All results below come from a machine-learned surrogate that estimates what the named method would give; none is a calculation or measurement. Some random noise has been added.

What does surrogate hybrid DFT (HSE06) give for the binding energy (positive if they attract) (between neutral defects) of Ge on Ga's site next to interstitial Zn in β-Ga2O3 (C2/m)? -0.3 eV.
The segregation energy (minimum dopant energy over interface sites minus its energy within the semiconductor) obtained with surrogate DFT (r2SCAN) for the VSi$_{2}$ (CrSi2 type)/Si (110) heterointerface hosting Mg occupying one Si site (remark: an idealized interface) is -2.6 eV.
The surrogate hybrid DFT (HSE06) result for the complex binding energy (positive means attraction) for neutral defects of B_Ge–Ag_i in zinc-blende SiGe (chemically ordered alloy) is 0.7 eV.
The value we adopt for the surrogate DFT (r2SCAN) minimum segregation energy (interface minus semiconductor interior, at the most favourable site) of the Cu_i defect at the interface between ScSi and Si (111) (remark: an idealized interface) is -1.0 eV.
With surrogate hybrid DFT (HSE06), the E<sub>b</sub> for neutral pair from neutral constituents (energy released on pairing) for a pair made of Pd in an interstitial position and a substitutional As dopant in Ge (germanium) is 0.20 eV.
The surrogate r2SCAN+rVV10 relaxed separation energy per unit area for the In (101)/TaN-terminated Ta$_{2}$N ($\bar{1}$2$\bar{1}$1) (ε-Fe2N structure) boundary decorated with O at a coverage of 1/3 ML (remark: this method has passed no lab check, and failed one on pairs that react) is 1.46 J/m².
The value we adopt for the surrogate hybrid DFT (HSE06) pair binding energy of Ni on the Mo sublattice in the first coordination shell of one Sb atom in place of a host Se atom in MoSe$_{2}$ monolayer (remark: all defects neutral) is 1.3 eV.
